Estimated by a model fitted to DFT

rutile germania, hydrogen in an interstitial position next to copper in an interstitial position (H(i)–Cu(i)) by surrogate HSE06 => association energy (Fermi energy at the valence band edge, energy cost of separating the pair) -0.71 eV
h-BN (space group P63/mmc), Ag on B's site next to Si on B's site by ML-predicted HSE06 (remark: shallow levels aren't counted) => double acceptor level (-2/-1) above Ev 4.91 eV